# A fitted model's guesses for known or invented materials

Compound; Symmetry; Method; Remark; Result
ε-GaSe(0001) on a β-Lu₂Si₂O₇(110) substrate, lattice match 2; -; ML-r2SCAN+rVV10; this method failed a lab check; work of separation per unit area 0.32 J/m^2
1L MoTe₂ on a Pb(111) electrode; -; ML-r2SCAN+rVV10; -; unrelaxed interfacial cleavage energy 0.43 J/m^2
amorphous 50SiO₂-32.6MgO-8.7Y₂O₃-8.7SrO (mol%); -; ML-HSE06; a learned potential made the glass; predicted E_gap (incl. tail states) 5.52 eV
Ti₃C₂N; Immm, #71; ML-r2SCAN; -; formation energy from the elements -1.35 eV per atom
I41/amd MoB(001) on Fm-3m BaSe(100); -; ML-r2SCAN+rVV10; this method failed a lab check; work of separation per unit area 0.93 J/m^2
Li₂Se (100) surface; I4̄2d, #122; ML-r2SCAN+rVV10; -; ionization potential 5.15 eV
amorphous Zn5Ge10Zr85; -; ML-r2SCAN with HSE06's shift; "a learned potential made the glass; this method failed a lab check"; predicted Tauc gap energy ET 2.60 eV
SrZn₃SnN₄; Cm, #8; ML-r2SCANh; -; high-frequency dielectric constant ε∞ 6.56
monolayer ZrS3 on MoSi2(110); -; ML-r2SCAN+rVV10 with HSE06 band edges; this method failed a lab check; Schottky barrier height for electrons 0.10 eV
Si₁₋ₓGeₓ (x = 0.40625)/InₓGa₁₋ₓAs (x = 0.5) heterojunction grown on Ge(001); -; ML-HSE06 + spin-orbit coupling; this method failed a lab check; conduction-band edge of the second layer above that of the first layer 0.01 eV
P63mc CdSe(0001)A on Pm-3m BaSnO3(100); -; ML-r2SCAN+rVV10; this method failed a lab check; work of separation per unit area 0.98 J/m^2
HgZn₃Se₄; P4̄3m, #215; ML-r2SCAN; -; effective hole mass 0.65 m0
RaSiF₆; F4̄3m, #216; ML-r2SCAN; -; electron effective mass 0.51 m0
Cs₆Nb₂GeO₁₃; Immm, #71; ML-r2SCAN+rVV10; -; effective hole mass 10.2 m0
β-Al₀.₂₅In₀.₅Ga₁.₂₅O₃/β-AlₓIn₁₋ₓGaO₃ (x = 0.5) heterojunction grown on β-Ga₂O₃(2̄01); -; an ML model of a dielectric-dependent hybrid + spin-orbit coupling; this method failed a lab check; conduction-band edge of the second layer above that of the first layer 0.14 eV
a-HfO₂–Sb₃Mo interface; -; ML-r2SCAN; a learned potential made the glass; work of separation with slabs frozen at the interface geometry 0.29 J/m^2